Values estimated by a neural network for real and hypothetical materials (not simulated directly):

| compound | space group | theory | estimated band gap [eV] |
|---|---|---|---|
| CaIrGa4 | Cmcm | ML-DFT-r2SCAN | 0.00 |
| YPd6Ir3 | P4/nmm | ML-DFT-r2SCAN | 0.00 |
| TiTaCrCo | F-43m | ML-DFT-r2SCAN | 0.00 |
| tetragonal TcNiGe₂ | P4/mmm, #123 | ML-DFT-r2SCAN | 0.00 |